ML estimates for real and hypothetical materials:

Sc4Ti3 (No. 191)
functional: ML-r²SCAN
hydrostatic bulk modulus: 67 GPa

Ba3PtAu (No. 11)
functional: ML-r²SCAN
hydrostatic bulk modulus: 22 GPa

Ca2AlSbO6 (No. 146)
functional: ML-r²SCAN
hydrostatic bulk modulus: 157 GPa

Ge2H13C4NO3 (Imma)
functional: ML-r2SCAN+rVV10
hydrostatic bulk modulus: 13 GPa

CaGdTiTaO7 (No. 74)
functional: ML-r²SCAN
hydrostatic bulk modulus: 180 GPa

Nb4VMo5 (No. 123)
functional: ML-r²SCAN
hydrostatic bulk modulus: 227 GPa

LaRhCu2 (No. 139)
functional: ML-r²SCAN
hydrostatic bulk modulus: 100 GPa

NiCo2TiO4 (Cm)
functional: ML-r2SCAN+U
hydrostatic bulk modulus: 154 GPa

Ni9ZnBi2 (P4/mmm)
functional: ML-r²SCAN
hydrostatic bulk modulus: 163 GPa

Ba2Au3Ga (No. 99)
functional: ML-r²SCAN
hydrostatic bulk modulus: 44 GPa

Hf2Nb6Al3InFe9Pt3 (P4mm)
functional: ML-r²SCAN
hydrostatic bulk modulus: 167 GPa

La4YIn2Cu10As2 (No. 123)
functional: ML-r²SCAN
hydrostatic bulk modulus: 83 GPa

Mg5Ir3 (No. 123)
functional: ML-r²SCAN
hydrostatic bulk modulus: 95 GPa

NpOF3 (No. 7)
functional: ML-r2SCAN+rVV10
hydrostatic bulk modulus: 39 GPa

Th2Ni5AuSe10 (No. 166)
functional: ML-r²SCAN
hydrostatic bulk modulus: 79 GPa

Cs2Si2Se5 (C2/c)
functional: ML-r2SCAN+rVV10
hydrostatic bulk modulus: 14 GPa